# Neural-network predictions (not simulated directly)

Compound & Theory & Remark & Separation work [J/m²] \\
\hline
R$\bar{3}$m CuCrO$_{2}$(1$\bar{1}$02) covered by Fm$\bar{3}$m VN(100) & ML-r2SCAN+rVV10 & this method failed a lab check & 1.80 \\
F$\bar{4}$3m CdTe(111)B covered by Pnma IrGe(001), lattice match 2 & ML-r2SCAN+rVV10 & this method failed a lab check & 1.19 \\
Pnma LaYO$_{3}$(001) covered by R$\bar{3}$m KNdTe$_{2}$(0001) & ML-r2SCAN+rVV10 & this method failed a lab check & 0.45 \\
I4/mmm Ba$_{2}$ZrO$_{4}$(001) covered by Im$\bar{3}$m Na(110) & ML-r2SCAN+rVV10 & this method failed a lab check & 0.42 \\
Fm$\bar{3}$m Ar(111) covered by Cmcm KCuO$_{2}$(010) & ML-r2SCAN+rVV10 & this method failed a lab check & 0.12 \\
Pnma BiCuS$_{2}$(001) covered by P2$_{1}$/c MoO$_{2}$(010) & ML-r2SCAN+rVV10 & this method failed a lab check & 0.53 \\
I4$_{1}$/amd ZrGeO$_{4}$(101) covered by P6$_{3}$/mmc Pr(0001) & ML-r2SCAN+rVV10 & this method failed a lab check & 2.41 \\
P4/nmm ThOTe(001) on F-43m AlP(110) & ML-r2SCAN+rVV10 & this method failed a lab check & 0.24 \\
Immm Sr$_{2}$PdO$_{3}$(001) covered by Imm2 Cu$_{2}$SnTe$_{3}$(010) & ML-r2SCAN+rVV10 & this method failed a lab check & 0.40 \\
Fm$\bar{3}$m SnF$_{3}$(100) covered by Pnma GeS(100) & ML-r2SCAN+rVV10 & this method failed a lab check & 0.21 \\
P4$_{1}$2$_{1}$2 SiO$_{2}$(101) covered by P2$_{1}$/c As$_{2}$Se$_{3}$(010) & ML-r2SCAN+rVV10 & this method failed a lab check & 0.97 \\
Pnma Sr2Si(001) on I41/amd Mo2N(001), fit 4 & ML-r2SCAN+rVV10 & this method failed a lab check & 1.72 \\
P4$_{2}$/mnm MgF$_{2}$(101) covered by Fm$\bar{3}$m ThP(100) & ML-r2SCAN+rVV10 & this method failed a lab check & 0.71 \\
P4$_{1}$2$_{1}$2 SiO$_{2}$(001) covered by Pnnm CrB$_{4}$(100) & ML-r2SCAN+rVV10 & this method failed a lab check & 2.69 \\
Fm-3m KF(100) on P-3m1 HfS2(0001) & ML-r2SCAN+rVV10 & this method failed a lab check & 0.20 \\
I4/mcm CuAl$_{2}$(211) covered by Pm$\bar{3}$m Sc$_{3}$InN(110) & ML-r2SCAN+rVV10 & this method failed a lab check & 2.41 \\
Fm$\bar{3}$m Co$_{2}$FeAl(100) covered by Fm$\bar{3}$m Au(111) & ML-r2SCAN+rVV10 & this method failed a lab check & 3.44 \\
P4$_{2}$/mnm TiO$_{2}$(100) covered by Pm$\bar{3}$m Cu$_{3}$Au(100) & ML-r2SCAN+rVV10 & this method failed a lab check & 1.09 \\
Fm-3m NaCl(100) on P-3m1 CaMg2N2(10-11), fit 4 & ML-r2SCAN+rVV10 & this method failed a lab check & 0.36 \\
I4/mmm Ba3In2O6(001) on F-43m BN(110) & ML-r2SCAN+rVV10 & this method failed a lab check & 1.09 \\
Cmc2$_{1}$ Si$_{2}$N$_{2}$O(010) covered by P$\bar{1}$ HfZrO$_{4}$(001) [baddeleyite (001)], lattice match 4 & ML-r2SCAN+rVV10 & this method failed a lab check & 3.28 \\
I4/mmm Ba$_{4}$As$_{2}$O(001) covered by R$\bar{3}$m NaTlO$_{2}$(10$\bar{1}$4) & ML-r2SCAN+rVV10 & this method failed a lab check & 0.93 \\
Cm ScAl$_{3}$N$_{4}$(010) [wurtzite (11-20)] covered by Fdd2 PdF$_{4}$(110) & ML-r2SCAN+rVV10 & this method failed a lab check & 3.18 \\
Fm$\bar{3}$m LiF(100) covered by R$\bar{3}$m KTbS$_{2}$(0001) & ML-r2SCAN+rVV10 & this method failed a lab check & 0.18 \\
P$\bar{3}$m1 Co$_{2}$AlSi$_{2}$(01$\bar{1}$1) covered by Pbca ZnSb(100) & ML-r2SCAN+rVV10 & this method failed a lab check & 1.48 \\
F$\bar{4}$3m GaAs(110) covered by Fm$\bar{3}$m LaH$_{2}$(110) & ML-r2SCAN+rVV10 & this method failed a lab check & 1.63 \\
P63mc GaN(10-10) on Pm-3m TlBr(110), fit 2 & ML-r2SCAN+rVV10 & this method failed a lab check & 0.78 \\
Fm-3m Rh(110) on C2/c SrAl4O7(100) & ML-r2SCAN+rVV10 & this method failed a lab check & 1.24 \\
R$\bar{3}$m B$_{6}$O(10$\bar{1}$1) covered by Pm$\bar{3}$m ScPt$_{3}$(110), lattice match 2 & ML-r2SCAN+rVV10 & this method failed a lab check & 3.62 \\
Pnma YF$_{3}$(010) covered by P$\bar{3}$m1 Sb$_{2}$Te(0001) & ML-r2SCAN+rVV10 & this method failed a lab check & 0.24 \\
P21 HfZrO4(001) [ferroelectric hafnia (100)] on P4/nmm InBi(001) & ML-r2SCAN+rVV10 & this method failed a lab check & 0.42 \\
Fm-3m TaC(100) on I4/mmm Sr4P2O(001) & ML-r2SCAN+rVV10 & this method failed a lab check & 0.91 \\